Surrogate-model predictions

ML-predicted r2SCAN+rVV10 run on Mg₄Ta₂O₉ (0001)/BaAgP (0001) finished: work of separation = 0.97 J/m²
ML-predicted r2SCAN+rVV10 run on Ca₄Al₆O₁₃ (100)/K₂MgH₄ (001) finished: work of separation = 0.75 J/m²
ML-predicted r2SCAN+rVV10 run on Cu₃Au (111)/TaNi₃ (010) finished: work of separation = 3.71 J/m²
ML-predicted r2SCAN+rVV10 run on FePt (001)/Sb₂S₃ (101) (remark: this method failed a lab check: work of separation) finished: work of separation = 2.82 J/m²
ML-predicted r2SCAN+rVV10 run on Cs (110)/Mo₂N (001) finished: work of separation = 0.77 J/m²
ML-predicted r2SCAN+rVV10 run on LuIr₂ (100)/TaTe₂ (201̄) finished: work of separation = 1.68 J/m²
ML-predicted r2SCAN+rVV10 run on P63/mmc NiAs(10-10) on P3121 Te(10-10) (remark: this method failed a lab check: work of separation) finished: work of separation = 0.46 J/m²
ML-predicted r2SCAN+rVV10 run on CoGe (100)/Tm₂O₂S (0001) (remark: this method failed a lab check: work of separation) finished: work of separation = 1.28 J/m²
ML-predicted r2SCAN+rVV10 run on Al (100)/LaInO₃ (100) (remark: this method failed a lab check: work of separation) finished: work of separation = 1.9 J/m²
ML-predicted r2SCAN+rVV10 run on CoB (001)/MgAl₂Se₄ (0001) (remark: this method failed a lab check: work of separation) finished: work of separation = 0.53 J/m²
ML-predicted r2SCAN+rVV10 run on TiRu (110)/CoSi (100) finished: work of separation = 4.59 J/m²
ML-predicted r2SCAN+rVV10 run on TaP (101)/ScAl₃ (111) finished: work of separation = 2.64 J/m²
ML-predicted r2SCAN+rVV10 run on Nb₅Se₄ (110)/W₂C (010) finished: work of separation = 2.85 J/m²
ML-predicted r2SCAN+rVV10 run on NbSb₂ (101̄)/SnO₂ (101) (remark: this method failed a lab check: work of separation) finished: work of separation = 1.27 J/m²
ML-predicted r2SCAN+rVV10 run on fcc Co (111)/Mo (110) finished: work of separation = 5.16 J/m²
ML-predicted r2SCAN+rVV10 run on Mg (0001) bonded to IrSi (011) (remark: this method has passed no lab check, and failed one on pairs that react) finished: work of separation = 2.31 J/m²
ML-predicted r2SCAN+rVV10 run on P213 ZrOS(110) on Pnnm PtO2(100) finished: work of separation = 1.99 J/m²
ML-predicted r2SCAN+rVV10 run on PrPt₂ (111)/CuAl₂ (110) finished: work of separation = 3.15 J/m²
ML-predicted r2SCAN+rVV10 run on Fe (110) bonded to C54-type TiSi₂ (001) (remark: this method has passed no lab check, and failed one on pairs that react) finished: work of separation = 4.63 J/m²
ML-predicted r2SCAN+rVV10 run on LaMg₃ (110)/VIr₃ (110) finished: work of separation = 3.99 J/m²
ML-predicted r2SCAN+rVV10 run on TaC (100)/Yb (111) finished: work of separation = 2.24 J/m²
ML-predicted r2SCAN+rVV10 run on PdCu₃ (100)/Ti (0001) finished: work of separation = 4.72 J/m²
ML-predicted r2SCAN+rVV10 run on Fm-3m HfC(100) on Fd-3m ZnAl2S4(100) (remark: this method failed a lab check: work of separation) finished: work of separation = 0.76 J/m²
ML-predicted r2SCAN+rVV10 run on C2/m Ta2Te3(20-1) on Cmcm Y3Ge4(001) finished: work of separation = 0.92 J/m²